Estimated by a model fitted to DFT

We ran ML-HSE06 hybrid DFT on V_Si–Cr_i in Si and found that its pair binding energy for (V_Si–Cr_i)^1- from V_Si^2- + Cr_i^1+ (> 0 is attractive) is 2.68 eV.
We ran ML-estimated HSE06 hybrid DFT on Be on Sn's site next to K on Sn's site in alpha-SnO (space group P4/nmm) and found that its pair binding energy for E_F = E_v + E_g/2 (> 0 is attractive) is 0.65 eV.
When Mg_In–Mo_In in InP is calculated with ML-HSE06 hybrid DFT, the pair binding energy for (Mg_In–Mo_In)^2+ from Mg_In^1- + Mo_In^3+ (> 0 is attractive) is 0.71 eV.
When C on O's site next to Lu on Al's site in alpha-Al2O3 (space group R-3c) is calculated with ML-HSE06 hybrid DFT, the pair binding energy for (C_O–Lu_Al)^2+ from C_O^2+ + Lu_Al^0 (> 0 is attractive) is 0.7 eV.
We ran ML-estimated HSE06 hybrid DFT on Ge on C's site next to S on C's site in 4H-SiC (space group P63mc) and found that its pair binding energy for (Ge_C–S_C)^2+ from Ge_C^0 + S_C^2+ (> 0 is attractive) is -0.06 eV.
When Be_Zr–N_O in monoclinic HfZrO4 (space group Pc, No. 7) (chemically ordered alloy) is calculated with surrogate HSE06 hybrid DFT, the pair binding energy for (Be_Zr–N_O)^2+ from Be_Zr^1- + N_O^3+ (> 0 is attractive) is 3.83 eV.
When S on O's site next to Zr on Ti's site in anatase TiO2 (space group I41/amd) is calculated with estimated HSE06 hybrid DFT, the pair binding energy for (S_O–Zr_Ti)^8+ from S_O^8+ + Zr_Ti^0 (> 0 is attractive) is -0.13 eV.
When Si_O–Zr_Hf in orthorhombic HfO2 (space group Pca21, No. 29) is calculated with estimated HSE06 hybrid DFT, the pair binding energy for (Si_O–Zr_Hf)^2- from Si_O^2- + Zr_Hf^0 (> 0 is attractive) is 0.17 eV.
We ran ML-predicted HSE06 hybrid DFT on Al_Sr–As_Ti in tetragonal SrTiO3 (space group I4/mcm, No. 140) and found that its pair binding energy for Fermi level at the host's own trapped hole's level (> 0 is attractive) is 0.09 eV.
We ran estimated HSE06 hybrid DFT on Cl_N–H_i in GaN and found that its pair binding energy for p-type limit, E_F = E_v (> 0 is attractive) is -0.79 eV.
When In_Si–Sb_Si in zinc-blende SiGe (chemically ordered alloy) is calculated with surrogate HSE06 hybrid DFT, the pair binding energy for (In_Si–Sb_Si)^0 from In_Si^1- + Sb_Si^1+ (> 0 is attractive) is 0.2 eV.
We ran ML-estimated HSE06 hybrid DFT on Y on Si's site next to a vacancy of O in Si2N2O (space group Cmc21) and found that its pair binding energy for n-type limit, E_F = E_c (> 0 is attractive) is 0.2 eV.